Q: What does ML-HSE06 give for hexagonal gadolinium nickel aluminum sulfide Gd3NiAlS7 (space group P63, no. 173)?
A: The ε_∞ is 6.3.

Q: What does ML-r2SCAN give for triclinic LiAlSb4O8 (space group P1, no. 1)?
A: The ε_∞ is 4.0.

Q: What does ML-r²SCAN+U and HSE06 give for rhombohedral NaCo(CO3)2 (space group R-3, no. 148)?
A: The ε_∞ is 3.1.

Q: What does ML-HSE06 give for cubic francium lithium scandium fluoride Fr2LiScF6 (space group Fm-3m, no. 225)?
A: The ε_∞ is 2.4.

Task: estimate the ML-r2SCAN result for hexagonal Mg2Al26N12O23 (space group P-62m, no. 189).
Answer: electronic part of the relative permittivity at the r²SCAN level 3.3

Q: What does ML-r2SCAN give for rhombohedral lithium barium arsenide Li4BaAs2 (space group R-3m, no. 166)?
A: The electronic part of the relative permittivity at the r²SCAN level is 7.5.

Q: What does ML-r2SCAN give for Mg3CdO4 (space group Pm-3m)?
A: The electronic part of the relative permittivity at the r²SCAN level is 3.7.

Task: estimate the ML-HSE06, on the structure from r²SCANh result for monoclinic TbSnO3Cl (space group C2/m, no. 12).
Answer: HSE06 electronic dielectric constant 3.5

Q: What does ML-r2SCAN give for triclinic Mg2ScGaSb2O8 (space group P1, no. 1)?
A: The ε_∞ is 4.1.

Task: estimate the ML-HSE06 result for K3NaBe2F8 (space group R-3).
Answer: ε_∞ 1.9

Q: What does ML-HSE06 give for monoclinic barium titanium oxide Ba2Ti3O8 (space group C2/m, no. 12)?
A: The ε_∞ is 4.1.

Task: estimate the ML-HSE06 result for triclinic Ba4Ca4TiGe4Se6O11 (space group P-1, no. 2).
Answer: ε_∞ 4.2

Q: What does ML-HSE06, on the structure from rev-vdW-DF2 give for orthorhombic GeO (space group Cmcm, no. 63)?
A: The HSE06 electronic dielectric constant is 6.4.

Q: What does ML-r2SCAN give for monoclinic rubidium iron telluride RbFeTe2 (space group C2/c, no. 15)?
A: The electronic part of the relative permittivity at the r²SCAN level is 7.1.

Task: estimate the ML-PBEsol+U result for tetragonal Ti15SiO32 (space group I-4m2, no. 119).
Answer: ε_∞ 6.2

Q: What does ML-HSE06 give for rhombohedral CdAlAsS (space group R3m, no. 160)?
A: The ε_∞ is 6.7.

Q: What does ML-r²SCAN and r²SCAN+rVV10 give for rhombohedral TlSbF6 (space group R-3, no. 148)?
A: The ε_∞ is 2.5.

Task: estimate the ML-r²SCANh result for YBiO4 (space group P21/c).
Answer: ε_∞ 4.8

Task: estimate the ML-HSE06 result for monoclinic Ba2Zn(AsO4)2 (space group C2/m, no. 12).
Answer: ε_∞ 2.9

Task: estimate the ML-r²SCAN and r²SCAN+rVV10 result for orthorhombic BaSrSc4Te4S4 (space group Immm, no. 71).
Answer: ε_∞ 8.0

Q: What does ML-r²SCAN and r²SCAN+rVV10 give for monoclinic sodium gold bromide NaAuBr3 (space group C2/m, no. 12)?
A: The ε_∞ is 8.

Q: What does ML-r²SCAN+U and HSE06 give for tetragonal rubidium titanium fluoride RbTiF4 (space group P4/nmm, no. 129)?
A: The ε_∞ is 2.2.

Q: What does ML-r2SCAN give for tetragonal gallium iridium tungsten oxide GaIrWO6 (space group P42nm, no. 102)?
A: The electronic part of the relative permittivity at the r²SCAN level is 8.

Task: estimate the ML-r²SCAN and HSE06 result for orthorhombic MnIn2SeS3 (space group Cmcm, no. 63).
Answer: ε_∞ 6.3